Q: What does ML-r2SCAN meta-GGA give for monoclinic Pt4Rh2Cu5 [P2/m]?
A: The lowest plasmon is 21.4 eV.

Q: What does ML-r2SCAN+rVV10 give for hexagonal Ba2Pd2SbGa [P-6m2]?
A: The lowest plasmon is 9.2 eV.